Surrogate-model predictions

With ML-predicted r²SCAN+rVV10, we obtain for the Co(10-11) (P6_3/mmc)/TiN(100) (Fm-3m) interface a work of separation of 2.5 J/m².
Calculations on the YPt3(100) (Pm-3m)/Ta(111) (Im-3m) interface with ML-predicted r²SCAN+rVV10 yield a work of separation of 5.79 J/m².
Calculations on Ca(111)/Y-terminated aluminium diboride-type YB2(0001) with ML-predicted r²SCAN+rVV10 (remark: this method has passed no lab check, and failed one on pairs that react) yield a work of separation of 1.34 J/m².
With ML-predicted r²SCAN+rVV10, we obtain for P3221 CaIr2P2(10-10) on I41/a HfGeO4(001) a work of separation of 1.46 J/m².